A fitted model's guesses for real and hypothetical materials:

ML-BEEF-vdW, on RPBE's structures gives a (100) slab of monoclinic Au3BiSn2 (P21/m) an adsorption energy of O by BEEF-vdW of 0.97 eV.

ML-RPBE gives the (103) surface of ScNi2Si2 (I4/mmm) an adsorption energy of S by RPBE of -1.83 eV.

ML-RPBE gives a (02-21) slab of rhombohedral Fe2In2MnRh2 (R-3m) an adsorption energy of H by RPBE of -0.34 eV.

ML-RPBE gives a (120) slab of orthorhombic AlCo8CuSc4 (Pma2) an adsorption energy of C by RPBE of 1.09 eV.

ML-RPBE predicts that a (105) slab of tetragonal ErGa2In5 (I4/mmm) has an adsorption energy of CO by RPBE of -0.62 eV.

ML-r2SCAN meta-GGA predicts that a (100) slab of tetragonal N16NbTa2Ti13 (P4/mmm) has an adsorption energy of F by r2SCAN of -2.24 eV.

ML-RPBE predicts that a (107) slab of orthorhombic Co2InLa2Zn4 (Immm) has an adsorption energy of OOH by RPBE of 2.19 eV.

ML-RPBE gives the (110) surface of La2Ni3 (Cmcm) an adsorption energy of N by RPBE of -1.22 eV.

ML-RPBE gives a (10-14) slab of rhombohedral Pt6Sr2Ti (R-3m) an adsorption energy of H by RPBE of -0.63 eV.

ML-RPBE gives a (111) slab of cubic Al2Ge3MnV2 (Pn-3m) an adsorption energy of CO by RPBE of -1.38 eV.

an ML model of the study of adsorption in HSE06 (starting from r2SCAN's structures) predicts that a (100) slab of orthorhombic Al8Ho2Ni (Ama2) has an adsorption energy of CO by HSE06 of -1.46 eV.

ML-RPBE gives a (201) slab of tetragonal Co6HfRe2W2Y (P4/mmm) an adsorption energy of CH3 by RPBE of 0.13 eV.

an ML model of the study of adsorption in HSE06+D4 (starting from r2SCAN+rVV10's structures) predicts that a (001) slab of tetragonal GaIr3Li3 (I4mm) has an adsorption energy of CO by HSE06+D4 of -1.64 eV.

ML-r2SCAN meta-GGA gives a (011) slab of orthorhombic Au3La2Si (Fmmm) an adsorption energy of OOH by r2SCAN of 1.75 eV.

ML-r2SCAN meta-GGA predicts that a (110) slab of orthorhombic AlPt5 (Cmmm) has an adsorption energy of NH3 by r2SCAN of -1.16 eV.

an ML model of the study of adsorption in HSE06+D4 (starting from r2SCAN's structures) gives the (0001) surface of Ta2GaC (P63/mmc) an adsorption energy of F by HSE06+D4 of -2.42 eV.

an ML model of the study of adsorption in HSE06+D4 (starting from r2SCAN's structures) predicts that a (100) slab of cubic GeTe8V4 (F-43m) has an adsorption energy of O by HSE06+D4 of 0.20 eV.

ML-r2SCAN meta-GGA predicts that a (010) slab of orthorhombic CoGe2La3 (Pnma) has an adsorption energy of C by r2SCAN of 2.00 eV.

ML-RPBE gives a (11-20) slab of trigonal CuFe2Mn3 (P-3m1) an adsorption energy of CO by RPBE of -1.58 eV.

ML-r2SCAN meta-GGA gives a (114) slab of tetragonal Ir3Rh4Sc (I4/mmm) an adsorption energy of H2O by r2SCAN of -0.88 eV.

ML-RPBE predicts that the (100) surface of Pd2LaAs2P (P2/c) has an adsorption energy of H by RPBE of 0.05 eV.

an ML model of the study of adsorption in HSE06+D4 (starting from r2SCAN+rVV10's structures) gives a (103) slab of orthorhombic Au3FeGe11Ir6Ni2 (Pmmm) an adsorption energy of H by HSE06+D4 of -0.60 eV.

an ML model of the study of adsorption in HSE06+D4 (starting from r2SCAN's structures) gives a (100) slab of monoclinic Au3NiSi4 (P21/m) an adsorption energy of H by HSE06+D4 of -0.55 eV.

an ML model of the study of adsorption in HSE06 (starting from r2SCAN's structures) gives the (100) surface of La4Ag3In (Ama2) an adsorption energy of H by HSE06 of -0.83 eV.

an ML model of the study of adsorption in HSE06 (starting from r2SCAN's structures) gives a (001) slab of orthorhombic O7SnTi2Zn2 (Cmcm) an adsorption energy of OH by HSE06 of 1.40 eV.

ML-RPBE predicts that the (001) surface of MoHgIrPt (P2/m) has an adsorption energy of O by RPBE of 2.38 eV.

ML-RPBE gives a (130) slab of orthorhombic Ga2Sn4Sr (Cmmm) an adsorption energy of H by RPBE of 0.23 eV.

ML-RPBE gives a (001) slab of tetragonal Co3Pd3Pt14 (P4/mmm) an adsorption energy of C by RPBE of 2.52 eV.

ML-RPBE predicts that a (010) slab of monoclinic C6H6ClNO2S (Cc) has an adsorption energy of H by RPBE of 0.70 eV.

an ML model of the study of adsorption in HSE06+D4 (starting from r2SCAN's structures) predicts that a (0001) slab of rhombohedral Al4MnPt18Rh2Y2 (R-3) has an adsorption energy of F by HSE06+D4 of -0.51 eV.

ML-RPBE predicts that a (201) slab of tetragonal Si2Ti3 (P4/mbm) has an adsorption energy of H by RPBE of -1.04 eV.

an ML model of the study of adsorption in HSE06+D4 (starting from r2SCAN's structures) predicts that the (0001) surface of YScBe7 (R-3m) has an adsorption energy of CO by HSE06+D4 of -2.76 eV.